According to an ML model of a learned potential, SbS glass (atomic ratio Sb:S = 9:91) has a density of 2.42 g/cm³. According to an ML model of a learned potential, amorphous Al67Si23Ti10 oxynitride with 27% N has a density of 2.97 g/cm³. According to an ML model of a learned potential, Si–Sc–Ta–O–N glass (30.1 at.% Si, 2.8 at.% Sc, 2.1 at.% Ta, 55.9 at.% O and 9.1 at.% N) has a density of 2.77 g/cm³. According to an ML model of a learned potential, GeTeS glass (atomic ratio Ge:Te:S = 31:20:49) has a density of 3.41 g/cm³. At the ML model of a learned potential level, amorphous Mg51Si24Al14Ta11 oxide shows a density of 3.63 g/cm³. According to an ML model of a learned potential, Mg–Y–O–N glass (45.5 at.% Mg, 7.4 at.% Y, 28.3 at.% O and 18.9 at.% N) has a density of 3.34 g/cm³. According to an ML model of a learned potential, Si–Sc–O–N glass (30.5 at.% Si, 7.2 at.% Sc, 43.6 at.% O and 18.7 at.% N) has a density of 2.74 g/cm³. According to an ML model of a learned potential, amorphous Y52Si35Mg13 oxide has a density of 4.10 g/cm³. According to an ML model of a learned potential, amorphous Sb oxynitride with 35% N has a density of 5.07 g/cm³. According to an ML model of a learned potential, amorphous Si18Te8S74 has a density of 2.14 g/cm³. According to an ML model of a learned potential, amorphous As29Ge14Si57 has a density of 4.03 g/cm³. At the ML model of a learned potential level, amorphous Al65Si23Ti12 oxynitride with 5% N shows a density of 2.87 g/cm³. According to an ML model of a learned potential, amorphous Si28Ge21As4Se47 has a density of 3.74 g/cm³. At the ML model of a learned potential level, GeTeSe glass (atomic ratio Ge:Te:Se = 66:20:14) shows a density of 5.00 g/cm³. At the ML model of a learned potential level, SbTeSe glass (atomic ratio Sb:Te:Se = 33:54:13) shows a density of 5.90 g/cm³. According to an ML model of a learned potential, amorphous S79Ta21 oxynitride with 24% N has a density of 4.03 g/cm³.